Estimates, from a fitted model

The ML-estimated bulk modulus of GaF (P42/ncm) is 32.3 gigapascals at ambient temperature.
The ML-estimated modulus of rigidity of tungsten trisulfide is 21.2 GPa at ambient temperature.
The ML-estimated work function Φ of KPb2Br5 is 2.92 eV at ambient temperature.
The ML-estimated work function Φ of yttrium(III) selenide is 4.51 eV at ambient temperature.
The ML-estimated bandgap of Au5Cu7S6 is 1.89 eV at ambient temperature.
The ML-estimated electrical resistivity of Al2V3C is 77 μΩ cm at ambient temperature.
The ML-estimated ion-clamped dielectric constant of Ni2W3O8 is 4.77 at ambient temperature.
The ML-estimated enthalpy of formation of Dy4Se3N2 is -2.17 eV/atom at ambient temperature.
The ML-estimated bandgap of SbCBrO2 is 3.44 eV at ambient temperature.
The ML-estimated Debye temperature Θ_D of hexagonal Li0.88Nb3N3.7O0.3 (P63/mcm) is 559 kelvin at ambient temperature.
The ML-estimated Debye temperature Θ_D of Tm0.95La0.05Fe4Al8 is 562 kelvin at ambient temperature.
The ML-estimated Debye temperature Θ_D of KCo2Ge2 is 262 kelvin at ambient temperature.